Surrogate-model predictions

formula; system; method; remark; E_C − ε(+5/+3) [eV]
monoclinic HfO2; nearest-neighbor pair of a lithium atom at an interstitial site and interstitial carbon; ML-HSE06; shallow levels aren't counted; 3.06